These calculated values have been blurred a little, so none is exact

approximate hybrid DFT (HSE06) gives Sr on Hf's site next to Sr on Hf's site in HfO2 (space group Pca21) an acceptor ionization energy (0/-1) of 1.24 eV.

approximate hybrid DFT (HSE06) gives S on Si's site next to interstitial C in diamond cubic Si (space group Fd-3m) (remark: S_Si–C_i(0) can rearrange into a lower defect; S_Si–C_i(0) has rearranged away from the named sites; S_Si–C_i can rearrange into a lower defect) a complex binding energy for Fermi energy at the conduction band edge (positive = bound) of 2.77 eV.

approximate hybrid DFT (HSE06) gives the (Cuᵢ–Ca_Al) defect complex in α-Al₂O₃ (remark: Ca_Al–Cu_i(+3) may not be converged) a complex binding energy for Ca_Al⁰ + Cuᵢ⁺³ → (Ca_Al-Cuᵢ)⁺³ (positive = bound) of 0.16 eV.

approximate DFT (r2SCAN) gives Mnᵢ diffusion in bulk 2H-WS₂ (charge state +2, unpaired electrons: 5) an E_m in the (0 0 1) plane of 0.87 eV.